Estimates for ideal, clean interfaces

GeTe(11-20) (R3m) on top of Li2CN2(101) (I4/mmm)
functional: ML-r2SCAN+rVV10
interfacial work of separation: 0.3 J/m²

Co(0001) (P6_3/mmc) on top of Ag(111) (Fm-3m)
functional: ML-r2SCAN+rVV10
interfacial work of separation: 2.6 J/m²

SrPd5(10-10) (P6/mmm) on top of YbHg(100) (Pm-3m)
functional: ML-r2SCAN+rVV10
interfacial work of separation: 3.7 J/m²

film of Al(001) on ZrO2(001) (baddeleyite type)
functional: ML-r2SCAN+rVV10
remark: this method failed a lab check: a work of adhesion's change between two substrates
interfacial work of separation: 1.3 J/m²

P42/mnm RuO2(110) on Pa-3 PdSb2(100)
functional: ML-r2SCAN+rVV10
interfacial work of separation: 1.6 J/m²

CaSO4(010) (Cmcm) on top of Bi12GeO20(100) (I23)
functional: ML-r2SCAN+rVV10
interfacial work of separation: 0.5 J/m²

P-6m2 ZrTe(11-20) on Pbam Ru5Si3(100)
functional: ML-r2SCAN+rVV10
interfacial work of separation: 3 J/m²

Sr2Sn(101) (Pnma) on top of ZnO(10-10) (P6_3mc)
functional: ML-r2SCAN+rVV10
interfacial work of separation: 1.9 J/m²

Zr(10-10) (P6_3/mmc) on top of ZrS2(0001) (P-3m1)
functional: ML-r2SCAN+rVV10
remark: this method failed a lab check: work of separation
interfacial work of separation: 2.4 J/m²

TaO2(110) (P4_2/mnm) on top of TiSi(001) (Pnma)
functional: ML-r2SCAN+rVV10
interfacial work of separation: 1.4 J/m²

Fe3O4(100) (Fd-3m) on top of Na3P(0001) (P6_3/mmc)
functional: ML-r2SCAN+rVV10
remark: this method failed a lab check: work of separation
interfacial work of separation: 1.2 J/m²

Y3Ge5(010) (Fdd2) on top of HfH2(101) (I4/mmm)
functional: ML-r2SCAN+rVV10
interfacial work of separation: 1.8 J/m²

Hf5Si3(10-11) (P6_3/mcm) on top of TiSi2(111) (Fddd)
functional: ML-r2SCAN+rVV10
interfacial work of separation: 3.4 J/m²

HoS(100) (Fm-3m) on top of Co2MnSi(110) (Fm-3m)
functional: ML-r2SCAN+rVV10
interfacial work of separation: 1.9 J/m²

Im-3m Ta(110) on Pnma GeS(001)
functional: ML-r2SCAN+rVV10
remark: this method failed a lab check: work of separation
interfacial work of separation: 2.5 J/m²

film of Cu3Au(111) on B-ended aluminium diboride-type ScB2(11−21)
functional: ML-r2SCAN+rVV10
remark: this method has passed no lab check, and failed one on pairs that react
interfacial work of separation: 3.3 J/m²

Fd-3m ZrMo2(111) on P4/nmm CaHCl(001)
functional: ML-r2SCAN+rVV10
remark: this method failed a lab check: work of separation
interfacial work of separation: 0.6 J/m²

P4/mbm YB4(001) on P63/mmc Zn(0001)
functional: ML-r2SCAN+rVV10
interfacial work of separation: 2.2 J/m²

KErS2(10-14) (R-3m) on top of SrBi2O4(100) (C2/m)
functional: ML-r2SCAN+rVV10
interfacial work of separation: 0.4 J/m²

film of La(001) on rhombohedral perovskite-type LaAlO3(10−14)
functional: ML-r2SCAN+rVV10
remark: this method failed a lab check: a work of adhesion's change between two substrates
interfacial work of separation: 1.5 J/m²

Co2MnSi(211) (Fm-3m) on top of SnO(001) (P4/nmm)
functional: ML-r2SCAN+rVV10
remark: this method failed a lab check: work of separation
interfacial work of separation: 1.3 J/m²

SrPd2(100) (Fd-3m) on top of PrOI(001) (P4/nmm)
functional: ML-r2SCAN+rVV10
remark: this method failed a lab check: work of separation
interfacial work of separation: 0.6 J/m²

Pm-3n Mo3Ge(100) on I4/mmm TiGa3(001)
functional: ML-r2SCAN+rVV10
interfacial work of separation: 3.8 J/m²

P63mc CdSe(11-20) on P-1 Mg2V2O7(001)
functional: ML-r2SCAN+rVV10
interfacial work of separation: 0.4 J/m²